Values estimated by a neural network for possibly hypothetical materials (not calculations)

formula; method; dens. [g/cm3]
amorphous Si15.5Sc13.7Al7.7O63.1; an ML model of a learned potential; 2.88
amorphous germanium-arsenic-antimony-selenium (15 at.% Ge, 9 at.% As, 15 at.% Sb and 61 at.% Se); an ML model of a learned potential; 4.47
amorphous arsenic-selenium (17 at.% As and 83 at.% Se); an ML model of a learned potential; 4.15
amorphous gallium-antimony-tellurium (28 at.% Ga, 14 at.% Sb and 58 at.% Te); an ML model of a learned potential; 5.37
amorphous germanium-antimony-selenium-sulfur (23 at.% Ge, 16 at.% Sb, 46 at.% Se and 15 at.% S); an ML model of a learned potential; 4.30
amorphous Y24.2Si8.1Al6.1O61.6; an ML model of a learned potential; 4.35
amorphous arsenic-sulfur (64 at.% As and 36 at.% S); an ML model of a learned potential; 3.59
amorphous Si23.8Sc6.5Ti4.1O65.6; an ML model of a learned potential; 2.50
amorphous Si–La–Mg–O (24.8 at.% Si, 8.8 at.% La, 1.8 at.% Mg and 64.6 at.% O); an ML model of a learned potential; 3.36
amorphous Te76Sc24 oxide; an ML model of a learned potential; 4.48
amorphous Si71Ti29 oxide; an ML model of a learned potential; 2.52
amorphous gallium-germanium-tellurium (9 at.% Ga, 30 at.% Ge and 61 at.% Te); an ML model of a learned potential; 5.31
amorphous As88Al12 oxide; an ML model of a learned potential; 3.41
amorphous Al27.4Mg9Si4.5O59.1; an ML model of a learned potential; 2.81
amorphous silicon-tellurium-selenium (26 at.% Si, 62 at.% Te and 12 at.% Se); an ML model of a learned potential; 4.33
amorphous As23Te5Se51S21; an ML model of a learned potential; 3.89
amorphous germanium-silicon-selenium (16 at.% Ge, 17 at.% Si and 67 at.% Se); an ML model of a learned potential; 3.43
amorphous germanium-selenium (23 at.% Ge and 77 at.% Se); an ML model of a learned potential; 3.92
amorphous gallium-germanium-sulfur (7 at.% Ga, 40 at.% Ge and 53 at.% S); an ML model of a learned potential; 3.50
amorphous germanium-arsenic-selenium (22 at.% Ge, 22 at.% As and 56 at.% Se); an ML model of a learned potential; 4.19
amorphous germanium-silicon-tellurium-selenium (20 at.% Ge, 37 at.% Si, 33 at.% Te and 10 at.% Se); an ML model of a learned potential; 4.26
amorphous gallium-arsenic-selenium (19 at.% Ga, 6 at.% As and 75 at.% Se); an ML model of a learned potential; 4.37
amorphous Ge16As24Si16Te29Se15; an ML model of a learned potential; 4.47
amorphous Si22.3Al9.5Sr4.7O63.5; an ML model of a learned potential; 2.64
amorphous Si19.5Al8.7Y7.9O63.9; an ML model of a learned potential; 3.02
amorphous Si54Mg32Ta14 oxide; an ML model of a learned potential; 3.36
amorphous silicon-antimony-tellurium (35 at.% Si, 22 at.% Sb and 43 at.% Te); an ML model of a learned potential; 4.74
amorphous Si22.9Ti7.6Y5.8O50.9N12.7; an ML model of a learned potential; 3.21
amorphous Si18.7Ti14.7O66.7; an ML model of a learned potential; 2.82
amorphous Ge82Al18 oxide; an ML model of a learned potential; 3.13
amorphous Si18.2Sr10.7Ta6.8O64.2; an ML model of a learned potential; 4.13
amorphous Ga10Ge7Te83; an ML model of a learned potential; 5.51